# Approximate values from a learned model for real and hypothetical materials (not simulated directly)

| crystal | method | Ec − EF at the interface [eV] |
|---|---|---|
| Fe(110)/rock salt-structured LiF(001) stack | ML-r²SCAN+rVV10 with HSE06 band edges | 5.75 |
| Ir(111)/rhombohedral trifluoride-structured AlF₃(011̄2) stack | ML-r²SCAN+rVV10 with HSE06 band edges | 2.41 |
| Ta(110) on HfSiO4(100) (zircon structure) | ML-r²SCAN+rVV10 with HSE06 band edges | 2.44 |
| Au(001) on YVO4(110) (zircon structure) | ML-r²SCAN+rVV10 with HSE06 band edges | 0.61 |
| Pt₃Sn(111)/TiO₂(100) (rutile type) stack | ML-r²SCAN+rVV10 with HSE06 band edges | 0.38 |
| Pd(001)/BN(110) (zinc blende type) stack | ML-r²SCAN+rVV10 with HSE06 band edges | 3.19 |
| Ni(111)/cubic perovskite-structured KTaO₃(110) stack | ML-r²SCAN+rVV10 with HSE06 band edges | -0.20 |
| Co(0001)/BN(0001) (layered boron nitride type) stack | ML-r²SCAN+rVV10 with HSE06 band edges | 3.26 |
| Ir(001)/wurtzite-structured GaN(101̄0) stack | ML-r²SCAN+rVV10 with HSE06 band edges | 1.65 |
| Pt(001)/fluorite-structured PbF₂(111) stack | ML-r²SCAN+rVV10 with HSE06 band edges | 3.21 |
| Y(0001)/ZrO₂(100) (polar orthorhombic hafnia type) stack | ML-r²SCAN+rVV10 with HSE06 band edges | 0.98 |
| Pb(001)/SiO₂(111) (α-cristobalite type) stack | ML-r²SCAN+rVV10 with HSE06 band edges | 4.65 |
| Os(0001) on TiO2-ended SrTiO3(001) (cubic perovskite structure) | ML-r²SCAN+rVV10 with HSE06 band edges | 0.44 |
| Tl(0001)/olivine-structured BeAl₂O₄(100) stack | ML-r²SCAN+rVV10 with HSE06 band edges | 4.76 |
| TiN(001)/SrO-terminated cubic perovskite-structured SrTiO₃(001) stack | ML-r²SCAN+rVV10 with HSE06 band edges | 0.08 |
| Cd(0001)/rock salt-structured KBr(110) stack | ML-r²SCAN+rVV10 with HSE06 band edges | 2.27 |
| Au(001) on LaInO3(100) (orthorhombic perovskite structure) | ML-r²SCAN+rVV10 with HSE06 band edges | 2.03 |
| Hf(0001)/rock salt-structured KCl(110) stack | ML-r²SCAN+rVV10 with HSE06 band edges | 1.49 |
| Pt₃Sn(111)/olivine-structured BeAl₂O₄(100) stack | ML-r²SCAN+rVV10 with HSE06 band edges | 5.57 |
| Nb(110)/berlinite-structured AlPO₄(101̄2) stack | ML-r²SCAN+rVV10 with HSE06 band edges | 2.70 |
| RuAl(110)/orthorhombic perovskite-structured CaTiO₃(100) stack | ML-r²SCAN+rVV10 with HSE06 band edges | 0.19 |
| TiN(001)/rock salt-structured CaO(110) stack | ML-r²SCAN+rVV10 with HSE06 band edges | 1.40 |
| Ni(001)/orthorhombic perovskite-structured CaTiO₃(001) stack | ML-r²SCAN+rVV10 with HSE06 band edges | 0.29 |
| CuAu(101)/ZrO2-terminated cubic perovskite-structured BaZrO₃(001) stack | ML-r²SCAN+rVV10 with HSE06 band edges | 2.00 |